## Na3Mg2NbO6 (space group C2/m, no. 12)
ML-r²SCAN results
ε∞ (r2SCAN): 3.3

## Li4AlBO2N2 (space group Pmmn, no. 59)
ML-HSE results
electronic dielectric constant: 3.1

## KAuIn2S4 (space group P-3m1)
ML-r²SCAN results
ε∞ (r2SCAN): 5.8

## Ag2SeS3I2O14 (space group C2/c, no. 15)
ML-HSE results
electronic dielectric constant: 3.3

## Ba3In2Cu2P8 (space group Pnnm, no. 58)
ML-r²SCAN results
electronic dielectric constant: 11

## Sr4Sb2Te (space group I-42d, no. 122)
ML-r²SCAN results
ε∞ (r2SCAN): 7.9

## SrLa4Si3O13 (space group P63)
ML-r²SCAN results
ε∞ (r2SCAN): 3.6

## Sr2Ge(OH)8 (space group P21/c, no. 14)
ML-HSE results
electronic dielectric constant: 2.6

## Au2HgCdInTa3O14 (space group C2/m, no. 12)
ML-r²SCAN results
ε∞ (r2SCAN): 5.9

## Nd2NiO4 (space group I4/mmm)
ML-HSE results
electronic dielectric constant: 4.6

## Ba4Sb2Se2SO6 (space group Imma, no. 74)
ML-r²SCAN results
ε∞ (r2SCAN): 5.0

## AlIn14GaAs8P8 (space group Pma2, no. 28)
ML-r²SCAN results
ε∞ (r2SCAN): 11

## In2Te2S (space group Imm2, no. 44)
ML-r²SCAN and r²SCAN+rVV10 results
electronic dielectric constant: 7.6

## BaIn4Te7 (space group Pmn21, no. 31)
ML-r²SCAN and r²SCAN+rVV10 results
electronic dielectric constant: 7.9

## Ba2YScO5 (space group P21/c, no. 14)
ML-r²SCAN+U and HSE06 results
electronic dielectric constant: 3.7

## C10H21NO3 (space group P21, no. 4)
ML-r²SCAN results
ε∞ (r2SCAN): 2.3

## Eu2Pu2O5S2 (space group I4/mmm, no. 139)
ML-HSE results
electronic dielectric constant: 5.9

## La3Al3C2O5 (space group P63/mmc, no. 194)
ML-HSE results
electronic dielectric constant: 5.8

## La3ZnScS7 (space group P63)
ML-r²SCAN results
electronic dielectric constant: 6.5

## Sr2Al3V3Ge6B6O35 (space group P-1, no. 2)
ML-r²SCAN results
electronic dielectric constant: 3.5

## Ag3RuCl6 (space group R-3)
ML-r²SCAN and r²SCAN+rVV10 results
electronic dielectric constant: 5.4

## CsHB2P2O9 (space group P21/c, no. 14)
ML-HSE results
electronic dielectric constant: 2.4

## SrHf(AlO3)2 (space group R-3, no. 148)
ML-r²SCAN results
ε∞ (r2SCAN): 3.2

## Li4Sc3Ti3Nb5O25 (space group Cm, no. 8)
ML-r²SCAN results
electronic dielectric constant: 4.8

## Ba7SrTa8Ga8O40 (space group C2/c)
ML-r²SCAN results
electronic dielectric constant: 4.1

## zinc orthotitanate (space group Pnma, no. 62)
ML-r²SCAN results
ε∞ (r2SCAN): 3.6

## YZr3F15 (space group C2/c, no. 15)
ML-HSE06, on the structure from r²SCAN results
ε∞ (HSE06): 2.4

## Ca2ZnP2 (space group P21/c)
ML-r²SCANh results
electronic dielectric constant: 7.9

## neodymium(III) oxide (space group P-43n, no. 218)
ML-HSE results
electronic dielectric constant: 4.0

## Al3Zn2CdP3S3 (space group Pmn21, no. 31)
ML-r²SCAN results
ε∞ (r2SCAN): 6.3

## Ba2La(CO3)3F (space group P21/m)
ML-r²SCAN results
electronic dielectric constant: 2.9

## Ta3AsPa6O24 (space group R3, no. 146)
ML-HSE results
electronic dielectric constant: 4.5